Learned estimates of DFT results.

Compound  Space group  Case  Theory  Remark  (0/-1) CTL above the VBM [eV]
ordered MgSe0.75S0.25  P-43m, no. 215  point defect V_{Mg}  ML-HSE06  further charges may be stable  1.53
GaAl2As3  Cc  C on As's site  ML-r2SCAN with HSE06 band edges  further charges may be stable  0.04
MgSiN2  I-42d, no. 122  point defect V_{N}  ML-HSE06  further charges may be stable  4.32
BaF2  Fm-3m, no. 225  point defect S_{F}  ML-HSE06  further charges may be stable  4.81
Mg2BO3Br  Pmn2_1, no. 31  point defect N_{O}  ML-DD-RSH-CAM  further charges may be stable  3.86
AlP  F-43m, no. 216  point defect Co_{Al}  ML-r2SCAN with HSE06 band edges  further charges may be stable  0.93
AlP3N6  Ia-3, no. 206  point defect Hf_{Al}  ML-r2SCAN with HSE06 band edges  further charges may be stable  4.25
Ag2In2MnMg3Se8  P2_12_12_1, no. 19  point defect V_{Ag}  ML-HSE06  further charges may be stable  0.23
SrMgF4  Cmc21  F vacancy  ML-r2SCAN with HSE06 band edges  further charges may be stable  8.02
In3YH15N25  C2/m, no. 12  point defect Zr_{Y}  ML-HSE06  further charges may be stable  4.40
FeP4  P2_1/c, no. 14  point defect C_{P}  ML-HSE06  further charges may be stable  0.80
AlCuS2  I-42d, no. 122  point defect Al_{S}  ML-r2SCAN with HSE06 band edges  further charges may be stable  2.23